Estimates for ideal, clean interfaces

Co₂AlSi₂(0001) deposited on Cu(110) by ML-r2SCAN+rVV10 → work of separation 3.04 J/m²
NiSi₂(111) deposited on WSe₂(0001) by ML-r2SCAN+rVV10 (remark: this method failed a lab check: work of separation) → work of separation 0.36 J/m²